Estimates for ideal, clean interfaces

formula  method  remark  work of separation [J/m²]
HgF2(110) on a LaGaO3(100) substrate  ML-estimated r²SCAN+rVV10  -  1.97
Ni3S2(21-31) on a Ti3Al(10-10) substrate  ML-estimated r²SCAN+rVV10  -  3.4
BaMg2As2(0001) on a TiO2(100) [P42/mnm] substrate  ML-estimated r²SCAN+rVV10  -  0.73
KSmS2(10-11) on a PtS2(0001) substrate  ML-estimated r²SCAN+rVV10  -  0.28
PtSn(10-10) on a Pm(0001) substrate  ML-estimated r²SCAN+rVV10  -  2.75
trigonal La2O3(0001) on a RbHoO2(10-11) substrate  ML-estimated r²SCAN+rVV10  -  0.72
Sc(0001) deposited on Ca-ended orthorhombic perovskite-type CaTiO3(010)  ML-estimated r²SCAN+rVV10  this method failed a lab check: a work of adhesion's change between two substrates  1.77
TiSi2(111) [Fddd] on a Be(10-10) substrate  ML-estimated r²SCAN+rVV10  -  2.4
Rh(001) deposited on rock salt-type CaO(110)  ML-estimated r²SCAN+rVV10  this method failed a lab check: a work of adhesion's change between two substrates  1.77
Ni(111) deposited on litharge-type SnO(001)  ML-estimated r²SCAN+rVV10  this method failed a lab check: a work of adhesion's change between two substrates  1.97
Pm-3m MgAg(100) on Cmcm InPO4(011)  ML-estimated r²SCAN+rVV10  this method failed a lab check: work of separation  2.03
Nb21S8(110) on a Hf3Al3C5(0001) substrate  ML-estimated r²SCAN+rVV10  -  3.49
Nb5Se4(100) on a rhombohedral GeTe(11-20) substrate  ML-estimated r²SCAN+rVV10  this method failed a lab check: work of separation  0.27
Pnma PtSi(011) on Pm-3m BaSnO3(110)  ML-estimated r²SCAN+rVV10  this method failed a lab check: work of separation  2.11
Fm-3m TaC(100) on P63mc ZnO(10-10)  ML-estimated r²SCAN+rVV10  this method failed a lab check: work of separation  1.6
Pd(001) deposited on TiO2(100) (rutile type)  ML-estimated r²SCAN+rVV10  this method failed a lab check: a work of adhesion's change between two substrates  0.91